monoclinic CuIn₂Ge₂Au₅ in Cc was studied in ML-DFT (r2SCAN), where its E_form equals -0.05 eV per atom.
Within ML-DFT (r2SCAN), CaLaTi2O6 in Pmn21 is found to have a predicted band gap Eg of 0.00 eV.
Mg incorporated on the Sn sublattice in triclinic Cs₂ZnSnSe₄ in P1 was studied in ML-hybrid DFT (HSE06) (remark: further charges may be stable), where its E(0/+1) - E_VBM equals 0.63 eV.
Within an ML model of the study of adsorption in HSE06 (starting from r²SCAN's structures), a hexagonal SbIr₃B₄(101̄0) slab in P6₃/m is found to have a DFT-HSE06 adsorption energy of atomic hydrogen of -0.71 eV.